At the ML-r2SCAN level, Ga4 Sc3 Zn7 (C2/m) shows a ρ_calc of 6.3 g/cm^3.

At the ML-r2SCAN level, Cu3 Pt4 Zn1 (P4/mmm) shows a ρ_calc of 16 g/cm^3.

At the ML-r2SCAN level, F6 Fr2 Na1 Y1 (P21/c) shows a ρ_calc of 5.7 g/cm^3.

At the ML-PBEsol level, Sn1 Ti1 Y1 (P4/nmm) shows a ρ_calc of 6.1 g/cm^3.

According to ML-r2SCAN, Ru3Zn4Ge4 (Fmm2) has a ρ_calc of 8.6 g/cm^3.

At the ML-r2SCAN+rVV10 level, Be3 Pt3 S15 Te2 Ti4 (Pmm2) shows a ρ_calc of 4.9 g/cm^3.

At the ML-r2SCAN level, Fe2 Pt9 V1 (P4/mmm) shows a ρ_calc of 18 g/cm^3.

According to ML-r2SCAN, Sr24RuMo7O48 (P-1) has a ρ_calc of 5.2 g/cm^3.